Crystal & Symmetry & Theory & Electronic permittivity \\
\hline
SrCa5Se6 & C2/m & ML-r²SCAN and r²SCAN+rVV10 & 5.0 \\
Ag2 S4 Sn1 Sr1 & P1, #1 & ML-r2SCAN & 6.3 \\